Machine-learning estimates, not calculations

According to ML-r2SCAN+rVV10, tetragonal CdSnP₂(100)/orthorhombic PtGeSe(010) has a work of separation W_sep of 0.98 J/m².

At the ML-r2SCAN+rVV10 level, trigonal Zr₅Te₆(101̄1)/P-AuBr(001) (remark: this method failed a lab check: work of separation) shows a work of separation W_sep of 0.27 J/m².

According to ML-r2SCAN+rVV10, orthorhombic Cu₂SnTe₃(010)/tetragonal Y₂BiO₂(103) has a work of separation W_sep of 0.82 J/m².

According to ML-r2SCAN+rVV10, marcasite-type NiSb₂(010)/SiO₂(001) (P4₁2₁2) (remark: this method failed a lab check: work of separation) has a work of separation W_sep of 0.95 J/m².

At the ML-r2SCAN+rVV10 level, Im-3m Fe(111) on P-6m2 WN(10-10) shows a work of separation W_sep of 2.94 J/m².

According to ML-r2SCAN+rVV10, C15 YRh₂(100)/orthorhombic GdAlO₃(001) (remark: this method failed a lab check: work of separation) has a work of separation W_sep of 1.98 J/m².

According to ML-r2SCAN+rVV10, the Pt(111)–BiOCl(001) interface (remark: this method failed a lab check: a work of adhesion's change between two substrates) has a work of separation W_sep of 0.47 J/m².

At the ML-r2SCAN+rVV10 level, Cmce CoGe2(111) on Pnma Sb2S3(100) (remark: this method failed a lab check: work of separation) shows a work of separation W_sep of 0.59 J/m².

At the ML-r2SCAN+rVV10 level, cubic ZrC(100)/tetragonal Hf₂Si(211) shows a work of separation W_sep of 2.73 J/m².

According to ML-r2SCAN+rVV10, cubic TiW(100) [bcc (100)]/C15 YNi₂(100) has a work of separation W_sep of 3.88 J/m².

At the ML-r2SCAN+rVV10 level, cubic CaTe(100)/rock-salt NiO(100) shows a work of separation W_sep of 0.66 J/m².

According to ML-r2SCAN+rVV10, CsCl-type TlCl(100)/trigonal BaSb₂O₆(101̄1) has a work of separation W_sep of 0.24 J/m².

According to ML-r2SCAN+rVV10, hexagonal Hf(0001)/cubic TiCoSb(110) (remark: this method failed a lab check: work of separation) has a work of separation W_sep of 3.51 J/m².

According to ML-r2SCAN+rVV10, tetragonal MnO₂(101)/α-BiNbO₄(110) has a work of separation W_sep of 1.65 J/m².

According to ML-r2SCAN+rVV10, bcc Ta(111)/cubic ZrIr₃(100) has a work of separation W_sep of 6.05 J/m².

According to ML-r2SCAN+rVV10, orthorhombic Nb₂C(100)/C15 HfMo₂(110) has a work of separation W_sep of 4.74 J/m².

At the ML-r2SCAN+rVV10 level, hcp Er(0001)/trigonal BaMg₂Sb₂(0001) (remark: this method failed a lab check: work of separation) shows a work of separation W_sep of 1.53 J/m².

According to ML-r2SCAN+rVV10, I4/mcm V5Si3(100) on I-42d SiO2(001) (remark: this method failed a lab check: work of separation) has a work of separation W_sep of 3.16 J/m².

According to ML-r2SCAN+rVV10, the Li(110)–VB(111) interface (remark: this method has passed no lab check, and failed one on pairs that react) has a work of separation W_sep of 2.18 J/m².

According to ML-r2SCAN+rVV10, fcc Ac(111)/cubic TiRu(110) has a work of separation W_sep of 2.87 J/m².

At the ML-r2SCAN+rVV10 level, the La(111)–B-terminated YB₂(0001) interface (remark: this method has passed no lab check, and failed one on pairs that react) shows a work of separation W_sep of 4.71 J/m².

At the ML-r2SCAN+rVV10 level, B₂₇-TiB(001)/fcc Ac(100) shows a work of separation W_sep of 2.32 J/m².

According to ML-r2SCAN+rVV10, tetragonal ZrSiSe(001)/tetragonal Mo₂B(101) has a work of separation W_sep of 1.88 J/m².

At the ML-r2SCAN+rVV10 level, tetragonal Nb₅Te₄(110)/tetragonal Sn(100) shows a work of separation W_sep of 0.66 J/m².